Surrogate-model predictions

With surrogate HSE06, we obtain for a F–Li defect pair (F$_\text{i}$–Li$_\text{i}$) in hexagonal boron nitride a pair binding energy (isolated defects minus complex) for E$_F$ at midgap of 1.85 eV.
Calculations on a Be–Si defect pair (BeHf–SiHf) in monoclinic hafnia in P2$_1$/c, no. 14 with ML-estimated HSE06 yield a pair binding energy (isolated defects minus complex) for (Be$_\text{Hf}$–Si$_\text{Hf}$)′′′ from Be$_\text{Hf}$′′ + Si$_\text{Hf}$′ of 0.35 eV.
Calculations on Mn on W's site next to a vacancy of S in 2H-WS2 in P63/mmc with ML-predicted HSE06 (remark: shallow levels aren't counted) yield an E(0/+) - E$_{VBM}$ of 0.12 eV.
Calculations on V$_\text{Zn}$-mediated Nb$_\text{Zn}$ diffusion in zinc telluride (singly positive) with surrogate r²SCAN yield a migration barrier of 1.67 eV.
Calculations on an Y–Na defect pair (Y$_\text{Si}$–Na$_\text{i}$) in α-quartz silica with surrogate HSE06 (remark: shallow levels aren't counted) yield an E(+/2+) - E$_{VBM}$ of 0.18 eV.
Calculations on Zn on Sn's site next to interstitial F in rutile SnO2 in P42/mnm with ML-HSE06 yield a pair binding energy (isolated defects minus complex) for (Zn$_\text{Sn}$–F$_\text{i}$)′′ from Zn$_\text{Sn}$′ + F$_\text{i}$′ of 0.38 eV.
Calculations on a Cl–Li defect pair (Cl$_\text{i}$–Li$_\text{i}$) in zinc oxide with estimated HSE06 yield a pair binding energy (isolated defects minus complex) for E$_F$ at the CBM of -0.23 eV.
With ML-HSE06, we obtain for a Mo–Y defect pair (MoAl–YAl) in aluminum nitride a pair binding energy (isolated defects minus complex) for E$_F$ at the VBM of -0.06 eV.